* Nd2Ac(OH)9 (P63/m): ML-HSE (remark: 4f levels left out) predicted band gap E_g 5.46 eV
* gallium arsenide/In0.25Ga0.75As0.5625Sb0.4375 heterojunction, pseudomorphic on InAs(001): ML-HSE06+SOC (remark: this method failed a lab check) valence band lineup (first layer measured from the second layer) -0.06 eV
* Lu2Sc2CS2 (R-3m): ML-r²SCAN+rVV10 predicted band gap E_g 0.00 eV
* MnCu2Al on top of SiGe(001): ML-r²SCAN γ_int 1.46 J/m²